crystal; symmetry; case; method; remark; result
silica(100) [P4₁2₁2] with a Pt₃Ge(112) [I4/mcm] overlayer; -; -; ML-r2SCAN+rVV10 with HSE06 band edges; this method failed a lab check; Schottky barrier Φp 3.3 eV
YAu intermetallic; Cmcm; -; ML-r2SCAN meta-GGA; -; E_form (SOC) -1.0 eV/atom
Hf₉Sn₆H₁₅S₁₀N₅O₅; P2₁/m; -; ML-r2SCAN+rVV10 shifted to the HSE06 gap; -; direct contribution to the absorption coefficient at 589 nm 0 per μm
Ca₄In₃Au₉ intermetallic; C2/m; -; ML-r2SCAN+rVV10; -; atomic volume 22 Å3/atom
Co₂MnO₅(OH); Pnma; -; ML-r2SCAN meta-GGA; -; energy change from FM to the most stable non-FM ordering -8 meV per magnetic atom
CoNi₅ intermetallic; P-62m; -; ML-r2SCAN meta-GGA; -; transport spin polarization Pt 57 %
ordered Mg₀.₅Hg₀.₅Se; P3m1; point defect Co_{Mg}, in the growth that favours it most; ML-r2SCAN+rVV10 with HSE06 band edges; further charges may be stable; formation energy in the -1 charge state with the Fermi level at the valence band maximum 1.9 eV
LiPd₂ intermetallic; Fd-3m; (100) surface; ML-r2SCAN meta-GGA; -; average surface stress (fxx + fyy)/2 (positive in tension) 1.0 N/m